## Sr3In6RhAuSe12O2 [P4/nmm], interstitial Sr, in the growth that favours it most
ML-r2SCAN with HSE06 band edges results
remark: further charges may be stable
formation energy with the Fermi level at midgap: 2.4 eV

## GaN4PZn2 [I-4], Li_Zn
an ML model of the study of a defect (r2SCAN, against HSE06's band edges) results
remark: further charges may be stable
defect formation energy for a midgap Fermi level, minimized over the allowed atomic chemical potentials: 0.8 eV

## Nb2O5 [C2/c], Fe_Nb, growth conditions giving the lowest defect formation energy
ML-r2SCAN with HSE06 band edges results
remark: further charges may be stable
formation energy with the Fermi level at midgap: 1.5 eV

## CdZnSi2P4 [I-4], Ge on P's site
an ML model of the study of a defect (r2SCAN, against HSE06's band edges) results
remark: further charges may be stable
defect formation energy for a midgap Fermi level, minimized over the allowed atomic chemical potentials: 1.1 eV

## MgSSbY [R3m], S_Sb, growth conditions giving the lowest defect formation energy
ML-r2SCAN+rVV10 with HSE06 band edges results
remark: further charges may be stable
formation energy with the Fermi level at midgap: 0.3 eV

## Ba3P2Se8 [P21/c], K on Ba's site, in the growth that favours it most
ML-r2SCAN+rVV10 with HSE06 band edges results
remark: further charges may be stable
formation energy with the Fermi level at midgap: 0.0 eV

## O12P4RbY [P21/c], v_O, growth conditions giving the lowest defect formation energy
ML-r2SCAN with HSE06 band edges results
remark: further charges may be stable
formation energy with the Fermi level at midgap: 1.1 eV

## BiInSe [P1], v_Bi, growth conditions giving the lowest defect formation energy
ML-r2SCAN with HSE06 band edges results
remark: further charges may be stable
formation energy with the Fermi level at midgap: 1.1 eV

## wurtz-stannite AgCd2GaS4, H_i, growth conditions giving the lowest defect formation energy
ML-r2SCAN with HSE06 band edges results
remark: further charges may be stable
formation energy with the Fermi level at midgap: 1.2 eV

## CuSTeY [P21/c], Er_Y, growth conditions giving the lowest defect formation energy
ML-r2SCAN with HSE06 band edges results
remark: further charges may be stable
formation energy with the Fermi level at midgap: 0.2 eV

## BrCl4K5 [C2/m], v_K, growth conditions giving the lowest defect formation energy
ML-r2SCAN+rVV10 with HSE06 band edges results
remark: further charges may be stable
formation energy with the Fermi level at midgap: 0.2 eV

## MgHg2S3 [Imm2], In on Mg's site
an ML model of the study of a defect (r2SCAN+rVV10, against HSE06's band edges) results
remark: further charges may be stable
defect formation energy for a midgap Fermi level, minimized over the allowed atomic chemical potentials: -0.5 eV

## Ag2In2S5Zn [Cm], Co_Zn, growth conditions giving the lowest defect formation energy
ML-r2SCAN with HSE06 band edges results
remark: further charges may be stable
formation energy with the Fermi level at midgap: 0.1 eV

## As3In4P [P-43m], H_i
an ML model of the study of a defect (r2SCAN+rVV10, against HSE06's band edges) results
remark: further charges may be stable
defect formation energy for a midgap Fermi level, minimized over the allowed atomic chemical potentials: 1.4 eV

## P6Rb4Se18Th2 [P-1], Ge_Se, growth conditions giving the lowest defect formation energy
ML-r2SCAN+rVV10 with HSE06 band edges results
remark: further charges may be stable
formation energy with the Fermi level at midgap: 1.9 eV

## Zn2SSe [Cm], S on Se's site, in the growth that favours it most
ML-r2SCAN+rVV10 with HSE06 band edges results
remark: further charges may be stable
formation energy with the Fermi level at midgap: 0.0 eV

## Mg2O3Zn [P-3m1], H_i
an ML model of the study of a defect (r2SCAN, against HSE06's band edges, with one trapped carrier's self-interaction removed) results
remark: further charges may be stable
defect formation energy for a midgap Fermi level, minimized over the allowed atomic chemical potentials: 1.5 eV

## Ag2MgSe4Sn [I-42m], H_i
an ML model of the study of a defect (r2SCAN+rVV10, against HSE06's band edges) results
remark: further charges may be stable
defect formation energy for a midgap Fermi level, minimized over the allowed atomic chemical potentials: 1.3 eV

## AlKO4Si [Pna21], v_O, growth conditions giving the lowest defect formation energy
ML-r2SCAN with HSE06 band edges results
remark: further charges may be stable
formation energy with the Fermi level at midgap: 1.1 eV

## MgSe8Zn7 [F-43m], Al_Mg, growth conditions giving the lowest defect formation energy
ML-r2SCAN with HSE06 band edges results
remark: further charges may be stable
formation energy with the Fermi level at midgap: -0.5 eV

## P2Rh [P21/c], Te_P, growth conditions giving the lowest defect formation energy
ML-r2SCAN with HSE06 band edges results
remark: further charges may be stable
formation energy with the Fermi level at midgap: 0.7 eV

## Be3S2Se [Immm], N_Se, growth conditions giving the lowest defect formation energy
ML-r2SCAN with HSE06 band edges results
remark: further charges may be stable
formation energy with the Fermi level at midgap: 1.5 eV

## Cd4S3Se [R3m], N_Se, growth conditions giving the lowest defect formation energy
ML-r2SCAN+rVV10 with HSE06 band edges results
remark: further charges may be stable
formation energy with the Fermi level at midgap: 2.8 eV

## Cd2Mg6S7Se [C2], H_i, growth conditions giving the lowest defect formation energy
ML-r2SCAN with HSE06 band edges results
remark: further charges may be stable
formation energy with the Fermi level at midgap: 1.6 eV

## Ge3Si13 [P1], Co_Ge, growth conditions giving the lowest defect formation energy
ML-r2SCAN with HSE06 band edges results
remark: further charges may be stable
formation energy with the Fermi level at midgap: 2.9 eV

## Mg4Te3S [Pmm2], Si on Mg's site
an ML model of the study of a defect (r2SCAN+rVV10, against HSE06's band edges, with one trapped carrier's self-interaction removed) results
remark: further charges may be stable
defect formation energy for a midgap Fermi level, minimized over the allowed atomic chemical potentials: 1.7 eV

## CdHgMg2Se4 [I-42m], Li_Cd, growth conditions giving the lowest defect formation energy
ML-r2SCAN with HSE06 band edges results
remark: further charges may be stable
formation energy with the Fermi level at midgap: 0.4 eV

## BeVS3 [Cmc21], V on S's site, in the growth that favours it most
ML-r2SCAN+rVV10 with HSE06 band edges results
remark: further charges may be stable
formation energy with the Fermi level at midgap: 2.8 eV

## ZrF2 [P21/m], O on F's site, in the growth that favours it most
ML-r2SCAN+rVV10 with HSE06 band edges results
remark: further charges may be stable
formation energy with the Fermi level at midgap: 0.1 eV

## As3YZn3 [P63/mmc], Cu_Zn
an ML model of the study of a defect (r2SCAN+rVV10, against HSE06's band edges) results
remark: further charges may be stable
defect formation energy for a midgap Fermi level, minimized over the allowed atomic chemical potentials: -0.2 eV

## LaO4Sb [P21/c], F_i
an ML model of the study of a defect (r2SCAN+rVV10, against HSE06's band edges, with one trapped carrier's self-interaction removed) results
remark: further charges may be stable
defect formation energy for a midgap Fermi level, minimized over the allowed atomic chemical potentials: 1.4 eV

## CsPbVS4 [P21/m], Br on S's site
an ML model of the study of a defect (r2SCAN+rVV10, against HSE06's band edges) results
remark: further charges may be stable
defect formation energy for a midgap Fermi level, minimized over the allowed atomic chemical potentials: 0.5 eV